Values estimated by a neural network for known or invented materials.

At the ML-HSE06 level, a scandium-on-zinc substitution in Be1 O4 Zn3 (Pmn2₁) (remark: further charges may be stable) shows a trap level E_t − E_v (+/0) of 3.50 eV. At the ML-r2SCAN with HSE06 band edges level, a vacant selenium site in Se1 Sr1 (Fm-3m) (remark: further charges may be stable) shows a trap level E_t − E_v (+/0) of 2.56 eV. At the ML-HSE06 level, a carbon-on-nitrogen substitution in Cr2 N7 Sr5 (P-1) (remark: further charges may be stable) shows a trap level E_t − E_v (+/0) of 0.18 eV. According to ML-r2SCAN with HSE06 band edges, a chromium-on-germanium substitution in Ge3 N4 Se6 Ti3 (Pmc2₁) (remark: further charges may be stable) has a trap level E_t − E_v (+/0) of 0.17 eV. At the ML-HSE06 level, an oxygen-on-phosphorus substitution in Ge1 Mg2 P4 Sn1 (I-4) (remark: further charges may be stable) shows a trap level E_t − E_v (+/0) of 0.79 eV. At the ML-HSE06 level, V on Ho's site in HoVO4 (C2/c) (remark: further charges may be stable; 4f levels left out) shows a trap level E_t − E_v (+/0) of 1.92 eV. At the ML-r2SCAN with HSE06 band edges level, a barium-on-strontium substitution in Cu1 Sc1 Se3 Sr1 (P2₁/m) (remark: further charges may be stable) shows a trap level E_t − E_v (+/0) of 0.01 eV. At the ML-r2SCAN+rVV10 with HSE06 band edges level, the hydrogen interstitial in Pt1 Se2 (R-3m) (remark: further charges may be stable) shows a trap level E_t − E_v (+/0) of 0.67 eV. At the ML-r2SCAN with HSE06 band edges level, a phosphorus-on-oxygen substitution in O9 Sr3 W2 (C2/c) (remark: further charges may be stable) shows a trap level E_t − E_v (+/0) of 3.14 eV. According to ML-r2SCAN with HSE06 band edges, P on As's site in RhAs2 (P21/c) (remark: further charges may be stable) has a trap level E_t − E_v (+/0) of 0.07 eV. At the ML-r2SCAN+rVV10 with HSE06 band edges level, the copper self-interstitial in Cu3 Ge5 P6 (I-43m) (remark: further charges may be stable) shows a trap level E_t − E_v (+/0) of 1.08 eV. At the ML-DD-RSH-CAM level, a vacant oxygen site in Ba2 O6 Rh1 Sr1 (C2/m) (remark: further charges may be stable) shows a trap level E_t − E_v (+/0) of 1.92 eV. At the ML-HSE06 level, the lithium interstitial in F1 O1 Y1 (F-43m) (remark: further charges may be stable) shows a trap level E_t − E_v (+/0) of 6.33 eV. At the ML-HSE06 level, the hydrogen interstitial in S2 Zr1 (P6₃/mmc) (remark: further charges may be stable) shows a trap level E_t − E_v (+/0) of 1.71 eV. At the ML-r2SCAN with HSE06 band edges level, the selenium self-interstitial in Al3 As2 Ga3 Se14 (Cmcm) (remark: further charges may be stable) shows a trap level E_t − E_v (+/0) of 0.50 eV. At the ML-HSE06 level, N on Mn's site in Mn(NH2)2 (P42/nmc) (remark: further charges may be stable) shows a trap level E_t − E_v (+/0) of 0.91 eV. According to ML-HSE06, a carbon-on-oxygen substitution in O11 Pb1 Ta4 (R32) (remark: further charges may be stable) has a trap level E_t − E_v (+/0) of 2.60 eV. At the ML-DD-RSH-CAM level, a hafnium-on-lanthanum substitution in La1 O3 Sc1 (Pnma) (remark: further charges may be stable) shows a trap level E_t − E_v (+/0) of 6.04 eV. At the ML-HSE06 level, a bromine-on-oxygen substitution in Ag1 Bi1 O2 (Pna2₁) (remark: further charges may be stable) shows a trap level E_t − E_v (+/0) of 2.05 eV. At the ML-r2SCAN+rVV10 with HSE06 band edges level, a lanthanum-on-barium substitution in Ba1 Se1 (Fm-3m) (remark: further charges may be stable) shows a trap level E_t − E_v (+/0) of 2.77 eV. According to ML-r2SCAN with HSE06 band edges, a fluorine-on-sulfur substitution in lapieite (CuNiSbS₃) (remark: further charges may be stable) has a trap level E_t − E_v (+/0) of 0.71 eV. At the ML-r2SCAN+rVV10 with HSE06 band edges level, a vacant vanadium site in Se2 V1 (R3m) (remark: further charges may be stable) shows a trap level E_t − E_v (+/0) of 0.14 eV. According to ML-r2SCAN with HSE06 band edges, a vacant strontium site in F16 Ga2 Sr5 (Ccce) (remark: further charges may be stable) has a trap level E_t − E_v (+/0) of 1.08 eV. According to ML-r2SCAN+rVV10 with HSE06 band edges, Sn on In's site in SmMgInS4 (Pnma) (remark: further charges may be stable; 4f levels left out) has a trap level E_t − E_v (+/0) of 2.08 eV. According to ML-r2SCAN with HSE06 band edges, a chromium-on-cadmium substitution in ordered Mg₀.₅Cd₀.₅O (Cm) (remark: further charges may be stable) has a trap level E_t − E_v (+/0) of 2.43 eV. According to ML-r2SCAN with HSE06 band edges, Ca on Be's site in BeCaO2 (R-3m) (remark: further charges may be stable) has a trap level E_t − E_v (+/0) of 0.93 eV. At the ML-DD-RSH-CAM level, sulfur on the zinc site in Be1 Na6 S9 Zn2 (Cmc2₁) (remark: further charges may be stable) shows a trap level E_t − E_v (+/0) of 0.92 eV. At the ML-DD-RSH-CAM level, an iodine-on-tellurium substitution in double perovskite Ca₃TeO₆ (remark: further charges may be stable) shows a trap level E_t − E_v (+/0) of 3.78 eV. At the ML-r2SCAN+rVV10 with HSE06 band edges level, a vacant sulfur site in S4 Sn1 Zn2 (I-4) (remark: further charges may be stable) shows a trap level E_t − E_v (+/0) of 0.68 eV. According to ML-HSE06, a fluorine-on-selenium substitution in Cd1 La1 P1 Se1 (P-1) (remark: further charges may be stable) has a trap level E_t − E_v (+/0) of 1.60 eV. According to ML-DD-RSH-CAM, the silicon interstitial in Na1 P1 Pt1 S4 (I4/mcm) (remark: further charges may be stable) has a trap level E_t − E_v (+/0) of 1.89 eV. According to ML-HSE06, a tin-on-antimony substitution in Ag1 K2 Sb1 (Cmcm) (remark: further charges may be stable) has a trap level E_t − E_v (+/0) of 0.17 eV.